Rough figures, taken from calculations and perturbed at random.

Approximate HSE06 + SOC puts the hole barrier from the first layer into the second for Zn0.3125Cd0.6875S0.375Se0.625/CdSe0.1875S0.8125, coherently strained to (001)-oriented InP at 0.2 eV.
Q: What is the approximate r²SCAN energy relative to the main interface site (in place of Si, in the interior of Si) for Tl in place of Si at the interface of GaP on Si(001) (1.69×10¹⁴ per cm²)? A: 0.67 eV.
We consider C on O's site next to La on Al's site in α-Al2O3 (R-3c) (remark: C_O–La_Al(-2) has rearranged away from the named sites), for which the approximate HSE transition level above valence band (-1/-2) is about 5.11 eV.
This section concerns an interfacial Mg_Ge or Mg_Si defect in the Ge/Si(111) heterostructure (1.95×10¹⁴ per cm²), whose segregation energy (from the interior of Si) in approximate r²SCAN is about -0.9 eV.
Question: For AlSb0.3125As0.6875/Ga0.375In0.625As, coherently strained to (001)-oriented InP, what is the electron barrier from the first layer into the second in approximate HSE06 + SOC? Answer: about -0.73 eV.
Property: lowest energy found relative to the nearest pair (charge 0, 4.52 Å apart); system: the Sn–vacancy pair (V_Si–Sn_Si) in Si; approximate r²SCAN value: about 1.22 eV.
[approximate HSE] The binding energy (positive if they attract) (Fermi level at the valence band's top) for B on Ga's site next to S on N's site in wurtzite GaN (P63mc) is 1.08 eV.
